Estimated by a model fitted to DFT

| Crystal | Method | Remark | Work of separation [J/m²] |
|---|---|---|---|
| R-3c Ti2O3(0001) on P63mc PbI2(0001) | ML-estimated r2SCAN+rVV10 | this method failed a lab check: work of separation | 0.2 |
| film of TiS2(0001) [P-3m1] on NaYS2(10-11) [R-3m] | ML-estimated r2SCAN+rVV10 | - | 0.29 |
| film of SiSe2(010) [Ibam] on SrS(100) [Fm-3m] | ML-estimated r2SCAN+rVV10 | - | 0.29 |
| film of Ba2OTe(001) [P4/nmm] on Sb2S3(100) [Pnma] | ML-estimated r2SCAN+rVV10 | - | 0.31 |
| film of CoGa(111) [Pm-3m] on Lu(0001) [P63/mmc] | ML-estimated r2SCAN+rVV10 | - | 4.38 |
| film of MgF2(110) [P42/mnm] on SrGa2Te4(110) [Cccm] | ML-estimated r2SCAN+rVV10 | - | 0.57 |
| film of CaAg(001) [Cmcm] on Ti2GaN(0001) [P63/mmc] | ML-estimated r2SCAN+rVV10 | - | 2.39 |
| film of Fe(111) [Im-3m] on MgPd(110) [Pm-3m] | ML-estimated r2SCAN+rVV10 | - | 2.5 |
| film of Sb(0001) [R-3m] on ZrO2(001) [P42/nmc] | ML-estimated r2SCAN+rVV10 | this method failed a lab check: work of separation | 0.37 |
| rock salt-type KCl(110) covered by Sn(100) | ML-estimated r2SCAN+rVV10 | this method failed a lab check: a work of adhesion's change between two substrates | 0.31 |
| film of VIr3(110) [Pm-3m] on YMg(110) [Pm-3m] | ML-estimated r2SCAN+rVV10 | - | 4.63 |
| Fd-3m LaRu2(110) on Fm-3m Ca(110) | ML-estimated r2SCAN+rVV10 | - | 2.33 |
| film of W2C(010) [Pbcn] on PdCu3(110) [Pm-3m] | ML-estimated r2SCAN+rVV10 | - | 3.78 |
| Zr(0001) on K-ended KMgF3(001) (cubic perovskite structure) | ML-estimated r2SCAN+rVV10 | this method failed a lab check: a work of adhesion's change between two substrates | 0.64 |
| film of BaTiO3(100) [P4mm] on BaCu2O2(001) [I41/amd] | ML-estimated r2SCAN+rVV10 | - | 2.57 |
| film of Pt2B(10-10) [P63/mmc] on Bi2O3(010) [P21/c] | ML-estimated r2SCAN+rVV10 | this method failed a lab check: work of separation | 0.99 |